Surrogate-model predictions

* AlO$_{2}$H (100) [Pnma] grown on MgO (100) [Fm-3m]: ML-r²SCAN+rVV10 work of separation 0.66 J/m²